Surrogate-model predictions for real and hypothetical materials:

We ran ML-r2SCAN on Nb5Pd4P4 (I4/m) and found that its net magnetic moment μ is 0.00 μB/atom.
When trigonal Ca₃Ag₂Ge₂P₄ (P-3m1) is calculated with ML-r²SCAN+rVV10, the 44 component of the elastic stiffness tensor in Voigt notation is 18 GPa.
When CsNaZrS3 (Cmcm) is calculated with ML-r²SCAN with spin–orbit coupling, the spin-splitting strength α in the conduction band is 0.000 eV Å.
When triclinic La₂V₄W₇N₁₄ (P1) is calculated with ML-r2SCAN, the current spin polarisation P is -4 %.
When monoclinic Ni(BO₃)₃ (Cc) is calculated with ML-r2SCAN, the longitudinal elastic wave velocity (v_l) is 5.1 km s⁻¹.
We ran ML-r²SCAN with spin–orbit coupling on tetragonal Li₃TiF₇ (P4/mbm) and found that its CB spin splitting is 0 meV.
When orthorhombic Ir₆Zn₅Sn (Immm) is calculated with ML-r2SCAN, the average interband contribution to Im(ε) in the 800–2500 nm range is 13.
We ran ML-r²SCAN+U on monoclinic TiCu₂TeO₆ (C2/m) and found that its energetic preference for ferromagnetism over the lowest-lying alternative ordering is -6 meV per magnetic atom.
We ran ML-r²SCAN+rVV10 on non-crystalline germanium indium zinc zirconium oxide (In/(Ge+In+Zn+Zr) = 0.32, Zn/(Ge+In+Zn+Zr) = 0.08, Zr/(Ge+In+Zn+Zr) = 0.05) (remark: a learned potential made the glass) and found that its mean bond distance is 1.96 Å.
We ran ML-r2SCAN on a neutral missing Pd atom (V_Pd) in tetragonal Y₂PdRh₃O₂ (P4/nmm) (at the Pd-rich extreme) and found that its change in net magnetic moment is 0.0 μB.
We ran ML-HSE06 with spin–orbit coupling on Al0.625Ga0.375As0.3125P0.6875/In0.375Al0.5Ga0.125As on GaAs(001) and found that its predicted bandgap of In₀.₃₇₅Al₀.₅Ga₀.₁₂₅As is 1.6 eV.
When orthorhombic Zn₃P₂S₈ (Pmm2) (calculated at 300 K) is calculated with ML-r2SCAN, the heat-capacity-weighted anharmonic phonon linewidth as a percentage of frequency is 1.8.